PdNd₂O₅ in Pnma, #62 / ML-HSE06 (remark: 4f levels left out) / estimated band gap: 2.09 eV
HfSiVO₆ in P4₂nm, #102 / ML-r²SCAN+U / shear modulus: 135 GPa
Rb2MgTe2 in Ibam, (010) surface / ML-r2SCAN / ionization energy: 3.96 eV
glassy aluminum silicon yttrium oxide (Si/(Al+Si+Y) = 0.32, Y/(Al+Si+Y) = 0.12) / an ML model of a learned potential / density: 2.97 g/cm³
ZnIrCaGe₂ in Immm, #71, (103) facet / ML-PBEsol / surface energy: 1.01 J/m2
CuTi₈Sb₂ in C2/m, #12, (130) facet / ML-r2SCAN / surface energy: 1.63 J/m2
InKO₂ in R-3m, #166 / ML-r2SCAN / mean lattice thermal conductivity with one isotope of each element at 300 K by the Boltzmann equation in r2SCAN: 9.7 W/(m K)
In0.125Al0.1875Ga0.6875As0.5625P0.4375/AlP on In0.25Al0.75P(110) / ML-HSE06 + spin-orbit coupling (remark: this method failed a lab check) / hole barrier from the first layer into the second: 0.80 eV
OsYNaH₆ in F-43m, #216, Vac_H / ML-r²SCAN+rVV10 with HSE06 band edges (remark: further charges may be stable) / transition level above valence band (0/-1): 3.15 eV
Pu₂Cl₈F in P-1, #2 / ML-r²SCAN+rVV10 / hole mass: 8.5 m_e
Sr2LaMoO6 in P21/c / ML-r²SCAN+U and HSE06 / static dielectric constant: 32.8
film of Pd(001) on CdF₂(111) / ML-r²SCAN+rVV10 (remark: this method failed a lab check) / work of separation: 0.86 J/m²